{"compound": "B2Se3", "space_group": "Cc", "method": "ML-r2SCAN+rVV10", "mh [mₑ]": 0.61}
{"compound": "Sr8Sb4TeS", "space_group": "I-4", "system": "carriers: both", "method": "ML-HSE06 with spin-orbit coupling where it matters, averaged at 300 K", "average hole effective mass (HSE06) [mₑ]": 0.55}
{"compound": "LiNd2NbSiO8", "space_group": "P21/c", "method": "ML-r2SCAN", "mh [mₑ]": 6.6}
{"compound": "CsAgPuSe3", "space_group": "Cmcm", "method": "ML-r2SCAN+rVV10", "mh [mₑ]": 1.54}
{"compound": "Cd2Co3F10", "space_group": "Pmn21", "method": "ML-r2SCAN", "mh [mₑ]": 27.6}
{"compound": "C14H12AlF2NO2", "space_group": "Cc", "method": "ML-r2SCAN+rVV10", "mh [mₑ]": 9.4}
{"compound": "La2CuTi3O10", "space_group": "I-4m2", "method": "ML-r2SCAN", "mh [mₑ]": 3.6}
{"compound": "Ba2CoNbO6", "space_group": "P21/m", "method": "ML-r2SCAN+U", "mh [mₑ]": 3.5}
{"compound": "RbLiSn2Cl6", "space_group": "P-1", "method": "ML-r2SCAN+rVV10", "mh [mₑ]": 1.97}
{"compound": "BaSrSn4O4", "space_group": "P21/m", "method": "ML-r2SCAN", "mh [mₑ]": 0.55}
{"compound": "MnIr2Se4", "space_group": "Fd-3m", "method": "ML-r2SCAN", "mh [mₑ]": 2.19}
{"compound": "Ca15MgCo5Sn3Br48", "space_group": "P21/c", "method": "ML-r2SCAN+rVV10", "mh [mₑ]": 7.4}